Surrogate-model predictions for known or invented materials (not calculations):

Calculations on Zn2SnGeAs4 (Cc) with ML-r2SCAN (remark: without LO-TO splitting) yield a highest phonon wavenumber at q = 0 (without LO–TO splitting) of 269 cm^-1. With ML-r2SCAN, we obtain for CaVTeO6 (P312) (remark: without LO-TO splitting) a highest phonon wavenumber at q = 0 (without LO–TO splitting) of 713 cm^-1. Calculations on BaTcO4Br (C2/m) with ML-r2SCAN (remark: without LO-TO splitting) yield a highest phonon wavenumber at q = 0 (without LO–TO splitting) of 980 cm^-1. With ML-r2SCAN, we obtain for Sr2YBiSe5 (Imm2) (remark: without LO-TO splitting) a highest phonon wavenumber at q = 0 (without LO–TO splitting) of 213 cm^-1. Calculations on K2RbCu3Te2S (C2/m) with ML-r2SCAN+rVV10 (remark: without LO-TO splitting) yield a highest phonon wavenumber at q = 0 (without LO–TO splitting) of 355 cm^-1. With ML-r2SCAN, we obtain for Cs2Mo2O5 (P21/m) (remark: without LO-TO splitting) a highest phonon wavenumber at q = 0 (without LO–TO splitting) of 805 cm^-1. Calculations on ordered Cs1.5K0.5Hf0.5Ti0.5O3 (Pmc21) with ML-r2SCAN (remark: without LO-TO splitting) yield a highest phonon wavenumber at q = 0 (without LO–TO splitting) of 824 cm^-1. With ML-r2SCANh, we obtain for NaO2 (Pnnm) (remark: without LO-TO splitting) a highest phonon wavenumber at q = 0 (without LO–TO splitting) of 1200 cm^-1. Calculations on Ba3Cu2O4Br2 (I4/mmm) with ML-r2SCAN+rVV10 (remark: without LO-TO splitting) yield a highest phonon wavenumber at q = 0 (without LO–TO splitting) of 512 cm^-1. Calculations on Rb2Y6MnF22 (P212121) with ML-r2SCAN0 (remark: without LO-TO splitting) yield a highest phonon wavenumber at q = 0 (without LO–TO splitting) of 542 cm^-1. Calculations on MgSn2S5 (Pmmn) with ML-r2SCAN+rVV10 (remark: without LO-TO splitting) yield a highest phonon wavenumber at q = 0 (without LO–TO splitting) of 399 cm^-1. Calculations on NaCo3(SO4)2(OH)6 (C2) with ML-PBEsol+U (remark: without LO-TO splitting) yield a highest phonon wavenumber at q = 0 (without LO–TO splitting) of 3774 cm^-1. With ML-r2SCAN+rVV10, we obtain for Sr3Bi2S6 (R-3m) (remark: without LO-TO splitting) a highest phonon wavenumber at q = 0 (without LO–TO splitting) of 282 cm^-1. Calculations on Y5C3P (Pbam) with ML-r2SCAN (remark: without LO-TO splitting) yield a highest phonon wavenumber at q = 0 (without LO–TO splitting) of 647 cm^-1. With ML-r2SCAN, we obtain for Fe3N4In2 (P-3m1) (remark: without LO-TO splitting) a highest phonon wavenumber at q = 0 (without LO–TO splitting) of 669 cm^-1. Calculations on NiMnO2 (Pnnm) with ML-r2SCAN+U (remark: without LO-TO splitting) yield a highest phonon wavenumber at q = 0 (without LO–TO splitting) of 530 cm^-1. With ML-r2SCAN+rVV10, we obtain for SrGa2Se2S2 (Cccm) (remark: without LO-TO splitting) a highest phonon wavenumber at q = 0 (without LO–TO splitting) of 375 cm^-1. Calculations on Rb2Co3O4 (Ibam) with ML-r2SCAN (remark: without LO-TO splitting) yield a highest phonon wavenumber at q = 0 (without LO–TO splitting) of 623 cm^-1. Calculations on AlPSeS3 (P1) with ML-r2SCAN (remark: without LO-TO splitting) yield a highest phonon wavenumber at q = 0 (without LO–TO splitting) of 551 cm^-1. With ML-r2SCAN, we obtain for ordered CaCdSi1.5Ge1.5O8 (P-3m1) (remark: without LO-TO splitting) a highest phonon wavenumber at q = 0 (without LO–TO splitting) of 1025 cm^-1. Calculations on TiAlZnN3 (P3m1) with ML-r2SCAN (remark: without LO-TO splitting) yield a highest phonon wavenumber at q = 0 (without LO–TO splitting) of 761 cm^-1. With ML-r2SCAN+rVV10, we obtain for PoLaAsTe (R3m) (remark: without LO-TO splitting) a highest phonon wavenumber at q = 0 (without LO–TO splitting) of 167 cm^-1. Calculations on Nb2GeIrO8 (P1) with ML-r2SCAN+U (remark: without LO-TO splitting) yield a highest phonon wavenumber at q = 0 (without LO–TO splitting) of 835 cm^-1. With ML-r2SCAN0, we obtain for CuF2 (I41/amd) (remark: without LO-TO splitting) a highest phonon wavenumber at q = 0 (without LO–TO splitting) of 539 cm^-1. With ML-r2SCAN, we obtain for CaZn2CrN4 (Pmn21) (remark: without LO-TO splitting) a highest phonon wavenumber at q = 0 (without LO–TO splitting) of 860 cm^-1. Calculations on MgZn2Co6Te4Se8 (P3m1) with ML-r2SCAN (remark: without LO-TO splitting) yield a highest phonon wavenumber at q = 0 (without LO–TO splitting) of 311 cm^-1. With ML-r2SCAN, we obtain for WMnAs (P4/nmm) (remark: without LO-TO splitting) a highest phonon wavenumber at q = 0 (without LO–TO splitting) of 276 cm^-1. With ML-r2SCAN+rVV10, we obtain for CsGdSe2 (R-3m) (remark: without LO-TO splitting) a highest phonon wavenumber at q = 0 (without LO–TO splitting) of 177 cm^-1. Calculations on Ra3Sr3V8O26 (C2/c) with ML-r2SCAN (remark: without LO-TO splitting) yield a highest phonon wavenumber at q = 0 (without LO–TO splitting) of 973 cm^-1. With ML-r2SCAN+rVV10, we obtain for RbCu2ICl2 (P21/m) (remark: without LO-TO splitting) a highest phonon wavenumber at q = 0 (without LO–TO splitting) of 243 cm^-1. With ML-r2SCAN, we obtain for Ba2B2O5 (P21/c) (remark: without LO-TO splitting) a highest phonon wavenumber at q = 0 (without LO–TO splitting) of 1421 cm^-1. Calculations on CaAc2O4 (I-42d) with ML-r2SCAN (remark: without LO-TO splitting) yield a highest phonon wavenumber at q = 0 (without LO–TO splitting) of 479 cm^-1.